According to ML-r2SCAN+rVV10, CsYMg2Bi2Se7 in Ia-3 (at 300 K) has a 100 × κ_C/(κ_P + κ_C) of 22.5.